Provenance: each value below was estimated by a machine-learned model emulating the named method, and none was calculated or measured. Some random noise has been added.

Question: For Ag(111) on tetragonal zirconia-type HfO₂(101) with C at an areal density of 11.1 nm^-2 where the two meet (remark: not checked against measurements), what is the relaxed adhesion energy (work per area to split the interface, minimized over which surface keeps the impurity) in ML-DFT (r2SCAN)? Answer: 0.31 J m⁻².
Applied to the Fe–Br complex (FeZn–BrO) in IGZO (InGaZnO4) (P2/m, alloy in an ordered configuration), ML-hybrid DFT (HSE06) gives the E_bind (positive = bound) for neutral pair from neutral constituents as 0.71 eV.
System: Bi substituting for N paired with the Hf interstitial in β-silicon nitride; functional: ML-hybrid DFT (HSE06); binding energy of the complex for neutral defects (energy released on pairing): -0.3 eV.
Turning to the interface between Ir(001) and RuB₂(110) containing 10.2 atoms/nm² of Cl (remark: not checked against measurements), the ML-DFT (r2SCAN) separation energy per unit area (after relaxation, impurity kept on the side that minimizes the energy) amounts to 0.7 J m⁻².
For the impurity-modified work of separation of an interface holding 1.2e15 N atoms per square centimetre between TiN(001) and polar orthorhombic hafnia-type ZrO₂(210) (remark: this method failed a lab check: a work of adhesion's change between two substrates), ML-r²SCAN+rVV10 yields 0.5 J m⁻².
Note that the ML-hybrid DFT (HSE06) binding energy (positive if they attract) (between neutral defects) for a defect pair of Bi on a lattice site and Cl on a lattice site in diamond-cubic Ge (Fd3̄m) is 1.2 eV.
The value we adopt for the ML-DFT (r2SCAN) interfacial segregation energy of the Ta (bcc)/Ge(111) interface with Be on a host lattice site (remark: an idealized interface) is -0.25 eV.
